Surrogate-model predictions

Compound  System  Theory  Binding energy (positive if they attract) (Zn_Si(+1) + v_Si(0) → Zn_Si–v_Si(+1)) [eV]
4H-SiC  Zn on Si's site next to a vacancy of Si  ML-estimated HSE06  0.96